These calculated values have been blurred a little, so none is exact

## diamond-cubic germanium, migration of the bromine interstitial, singly positive
approximate DFT (r2SCAN) results
barrier to long-range migration in three dimensions: 2.05 eV

## 4H-carborundum, vacancy-mediated tellurium diffusion on the silicon sublattice, singly positive, unpaired electrons: 1
approximate DFT (r2SCAN) results
migration energy for two-dimensional diffusion in the (0 0 1) plane: 5.17 eV

## θ-aluminium oxide, vacancy-mediated chlorine diffusion on the oxygen sublattice, singly positive
approximate hybrid DFT (HSE06) results
remark: At the highest saddle the closed shell isn't the lowest electronic state
migration barrier Em in the [0 1 0] direction: 4.7 eV

## m-hafnium dioxide, zirconium–tungsten complex (Zr_{Hf}–W_{Hf})
approximate hybrid DFT (HSE06) results
(0/-) thermodynamic transition level above the valence band edge: 4.72 eV

## wurtzite AlN (space group P63mc), C on N's site next to Zn on Al's site
approximate hybrid DFT (HSE06) results
remark: C_N–Zn_Al(+3) has rearranged away from the named sites
association energy (energy cost of separating the pair) for (C_{N}–Zn_{Al})^3+ from C_{N}^3+ + Zn_{Al}^0: 3.53 eV

## BAs (space group F-43m), vanadium migration by the interstitial mechanism, zinc-blende, charge 0, unpaired electrons: 1
approximate hybrid DFT (HSE06) results
remark: If the spin changes on the way, to 3 unpaired electrons, the barrier in r2SCAN could be as low as 2.75 eV; If the spin changes on the way, to 3 unpaired electrons, the barrier in HSE06 could be as low as 2.60 eV
barrier to long-range migration in three dimensions: 2.66 eV

## zincblende indium(III) phosphide, migration of the magnesium interstitial, doubly positive
approximate DFT (r2SCAN) results
barrier to long-range migration in three dimensions: 0.91 eV

## wurtzite gallium(III) nitride (space group #186), iron–carbon complex (Fe_{Ga}–C_{Ga})
approximate hybrid DFT (HSE06) results
(+/0) thermodynamic transition level above the valence band edge: 1.98 eV

## β-gallia (space group #12), sulfur–fluorine complex (S_{O}–F_{O})
approximate hybrid DFT (HSE06) results
association energy (energy cost of separating the pair) for EF at midgap: -0.09 eV

## monoclinic zirconium oxide (space group #14), tantalum–nitrogen complex (Ta_{Zr}–N_{O})
approximate hybrid DFT (HSE06) results
association energy (energy cost of separating the pair) for neutral defects: 3.34 eV

## rutile germanium oxide, nitrogen–fluorine complex (N_{O}–F_{O})
approximate hybrid DFT (HSE06) results
association energy (energy cost of separating the pair) for neutral defects: 2.19 eV

## zinc-blende SiGe (space group F-43m), C on Si's site next to a vacancy of Si, an ordered alloy
approximate hybrid DFT (HSE06) results
remark: C_Si–v_Si(-2) can rearrange into a lower defect; C_Si–v_Si can rearrange into a lower defect
(-/2-) thermodynamic transition level below the conduction band edge: 0.71 eV